Machine-learning estimates, not calculations

| Compound | Functional | Remark | Work of separation [J/m²] |
|---|---|---|---|
| NaI(100) [Fm-3m] deposited on PdS(101) [P4_2/m] | ML-predicted r²SCAN+rVV10 | - | 0.5 |
| LaZn(100) [Pm-3m] deposited on ZrPtGe(100) [Pnma] | ML-predicted r²SCAN+rVV10 | - | 3.15 |
| VNi3(001) [I4/mmm] deposited on SmRh(100) [Pm-3m] | ML-predicted r²SCAN+rVV10 | - | 4.79 |
| Pd(111) on top of corundum-type In2O3(01−12) | ML-predicted r²SCAN+rVV10 | this method failed a lab check: a work of adhesion's change between two substrates | 1.8 |
| CoGe(100) [C2/m] deposited on Sb2Te2Se(0001) [R-3m] | ML-predicted r²SCAN+rVV10 | this method failed a lab check: work of separation | 0.92 |
| P63/mmc Re(0001) on F-43m CuCl(111)A | ML-predicted r²SCAN+rVV10 | this method failed a lab check: work of separation | 2 |
| Au(001) on NiSi(210) (MnP structure) | ML-predicted r²SCAN+rVV10 | this method has passed no lab check, and failed one on pairs that react | 2.69 |
| Cs2SnCl6(111) [Fm-3m] deposited on YOF(0001) [R-3m] | ML-predicted r²SCAN+rVV10 | - | 0.31 |
| TmAu(110) [Pm-3m] deposited on Co2MnGa(111) [Fm-3m] | ML-predicted r²SCAN+rVV10 | - | 3.42 |
| TiSi(210) [Pnma] deposited on TaON(100) [P2_1/c] | ML-predicted r²SCAN+rVV10 | this method failed a lab check: work of separation | 1.79 |
| GaF3(10-14) [R-3c] deposited on BAs(110) [F-43m] | ML-predicted r²SCAN+rVV10 | - | 1.99 |
| AlAs(110) [F-43m] deposited on ZnFe2O4(100) [Fd-3m] | ML-predicted r²SCAN+rVV10 | - | 2.63 |